Surrogate-model predictions

| crystal | symmetry | system | functional | remark | result |
|---|---|---|---|---|---|
| Al2O3 | - | interstitially diffusing Se, q = 0, θ-phase | ML-estimated r2SCAN | - | migration enthalpy 0.25 eV |
| ZB GaAs | - | Cl_As substitution paired with F on the As site | estimated HSE06 | shallow levels aren't counted | +4/+2 transition level relative to the CBM (downward) 1.31 eV |
| diamond | - | nearest-neighbour pair of the Zn-on-C substitution and the B_C substitutional defect | surrogate HSE06 | - | stabilization energy of the pair in B_C(-1) + Zn_C(0) → B_C–Zn_C(-1) 1.1 eV |
| HfO2 | - | S_int(0), polar orthorhombic | surrogate r2SCAN | - | migration energy 0.98 eV |
| β-Si3N4 | P63/m | Ge_Si-Y_Si complex | estimated HSE06 | - | binding energy (attraction positive) for Ge_Si(-2) + Y_Si(-1) → Ge_Si–Y_Si(-3) -0.58 eV |
| silicon | - | Cr_i-H_i complex | surrogate HSE06 | - | binding energy when E_F lies at the valence band's top 0.26 eV |
| bixbyite In2O3 | Ia-3 | Na_In-Cu_i complex | estimated HSE06 | - | defect-pair binding energy for Na_In(-1) + Cu_i(+2) → Na_In–Cu_i(+1) 2.72 eV |
| α-quartz SiO2 | - | arsenic replacing a silicon atom next to a Li_i interstitial | ML-estimated HSE06 | shallow levels aren't counted | +1/0 thermodynamic level (from VBM) 2.85 eV |
| zinc-blende AlAs | - | C_As-W_Al complex | surrogate HSE06 | - | neutral complex dissociation energy 2.1 eV |
| c-BN | - | Na at a site normally held by B directly beside a vacant N site | ML-predicted HSE06 | - | Fermi-level-dependent binding energy at mid-gap 4.53 eV |
| 4H-SiC | P63mc | substitutional Sb on the Si sublattice paired with a C_i interstitial | ML-HSE06 | - | pair binding energy for a Fermi level at the valence band's top -1.37 eV |
| wurtzite GaN | - | Sb in place of one Ga atom next to a Ga interstitial | ML-estimated HSE06 | shallow levels aren't counted | ε(+5/+3) referenced to the valence band edge 1.13 eV |